| Crystal | Symmetry | Theory | Remark | Minimum lattice thermal conductivity κ_min [W/m·K] |
|---|---|---|---|---|
| LaNi2In2 | I4/mmm, no. 139 | ML-r²SCAN | probably metallic, and in good metals electrons carry most of the heat | 0.529 |
| CuAlVO4 | Imma, no. 74 | ML-r²SCAN+U | - | 1.89 |
| Cu2CdGeTe4 | I-4 | ML-r²SCAN+rVV10 | - | 0.450 |
| YbPdAuSc | F-43m, no. 216 | ML-r²SCAN | probably metallic, and in good metals electrons carry most of the heat | 0.512 |
| Y2AuGa | Amm2, no. 38 | ML-r²SCAN | probably metallic, and in good metals electrons carry most of the heat | 0.564 |
| Rb2Sr2(CO3)3 | I2_13, no. 199 | ML-r²SCAN | - | 0.821 |
| Sc2GaS3 | I4/mmm, no. 139 | ML-r²SCAN+rVV10 | probably metallic, and in good metals electrons carry most of the heat | 1.02 |
| YNi2Al10 | Cmcm, no. 63 | ML-r²SCAN | probably metallic, and in good metals electrons carry most of the heat | 1.27 |
| Zr3Te3As17S6 | P-1, no. 2 | ML-r²SCAN+rVV10 | probably metallic, and in good metals electrons carry most of the heat | 0.407 |
| Sm3Er | P6_3/mmc, no. 194 | ML-r²SCAN | probably metallic, and in good metals electrons carry most of the heat | 0.334 |
| Y2Rh3Pt5 | Ibam, no. 72 | ML-r²SCAN | probably metallic, and in good metals electrons carry most of the heat | 0.741 |
| Sr6Al7AgGe3O23 | P21 | ML-r²SCAN | - | 1.20 |
| Ba2Hg2Sb3 | P4_2, no. 77 | ML-r²SCAN+rVV10 | - | 0.330 |
| Y9In3Se2S8 | P-4m2, no. 115 | ML-r²SCAN+rVV10 | probably metallic, and in good metals electrons carry most of the heat | 0.755 |
| Mg4Mn4BiAs3O24 | P4/mmm, no. 123 | ML-r²SCAN+U | - | 1.86 |
| Zr3CoRhPtAl3 | P-6, no. 174 | ML-r²SCAN | probably metallic, and in good metals electrons carry most of the heat | 0.95 |
| Ti4N2AsSe | P-6m2, no. 187 | ML-r²SCAN | probably metallic, and in good metals electrons carry most of the heat | 1.66 |
| YHf2Ga4 | P-1, no. 2 | ML-r²SCAN | probably metallic, and in good metals electrons carry most of the heat | 0.761 |
| KAgCd | Imm2, no. 44 | ML-r²SCAN | probably metallic, and in good metals electrons carry most of the heat | 0.332 |
| Ge5Nb2W5 | C2/m, no. 12 | ML-r²SCAN | probably metallic, and in good metals electrons carry most of the heat | 0.96 |
| Bi2Pd6GeAs | R-3m | ML-r²SCAN | probably metallic, and in good metals electrons carry most of the heat | 0.520 |
| Ho3Er2CuNi4As12 | Cmcm, no. 63 | ML-r²SCAN | probably metallic, and in good metals electrons carry most of the heat | 0.752 |
| AgAl(TeO4)2 | C2/m, no. 12 | ML-r²SCAN | - | 1.05 |
| Ca3Sc3Sn4 | Amm2, no. 38 | ML-r²SCAN | probably metallic, and in good metals electrons carry most of the heat | 0.633 |
| Ba2La3BiP10O34 | P1, no. 1 | ML-r²SCAN | - | 0.93 |
| TlBC3BrF9 | P213 | ML-r²SCAN | - | 0.405 |
| ScRu6Al5 | Cmmm | ML-r²SCAN | probably metallic, and in good metals electrons carry most of the heat | 1.34 |
| V4SnC2P | P-6m2, no. 187 | ML-r²SCAN | probably metallic, and in good metals electrons carry most of the heat | 1.59 |
| KAlO2 | Cmcm, no. 63 | ML-r²SCAN | - | 1.29 |
| Hf8MgScPt2 | R-3m, no. 166 | ML-r²SCAN | probably metallic, and in good metals electrons carry most of the heat | 0.576 |
| Y3Mg3ScCuAu | P-6 | ML-r²SCAN | probably metallic, and in good metals electrons carry most of the heat | 0.588 |
| CuInO(PO4) | Pnma, no. 62 | ML-r²SCAN | - | 1.37 |